Estimates, from a fitted model

# ML-estimated elastic stiffness constant C13 [gigapascals]; ML-estimated Debye temperature [kelvin]
Pt<sub>5</sub>Al<sub>4</sub> (P4<sub>1</sub>2<sub>1</sub>2, no. 92), 136, 310
Zn(HSe)2 (P-3m1), 11.2, 190
Zr<sub>0.9</sub>Ba<sub>0.1</sub>O<sub>2</sub>, 88, 530
Ga<sub>2</sub>Na<sub>3</sub>N<sub>3</sub>, 43.3, 460
CoH<sub>2</sub>, 103, 610
SrSb<sub>2</sub>, 19.1, 200
Zr0.9Ce0.1O2, 79, 520
Mn1.14V0.86O3, 97, 450
Ni<sub>2</sub>Cd<sub>2</sub>ScC (I4/mmm, no. 139), 81, 310
SbP<sub>0.99</sub>O<sub>0.01</sub>, 26.1, 250
Tl<sub>3</sub>Sm<sub>5</sub>, 35.9, 170
Te<sub>0.68</sub>Se<sub>0.32</sub>, 24.5, 150
AuBe<sub>4</sub>, 78, 530
MgS<sub>2</sub> (P6<sub>3</sub>/mmc, no. 194), 32.5, 450
ZnGeO<sub>3</sub>, 102, 490
BiZnF<sub>5</sub>, 39.8, 280
La<sub>1.72</sub>Sr<sub>0.28</sub>CuO<sub>4</sub>, 99, 420
As<sub>0.85</sub>P<sub>0.15</sub>, 30.3, 240
Ca<sub>0.06</sub>Sr<sub>2.94</sub>B<sub>2</sub>O<sub>6</sub> (R-3c, no. 167), 39.2, 330
Cd<sub>2</sub>Ca, 28.0, 220
ZnBrF, 19.2, 220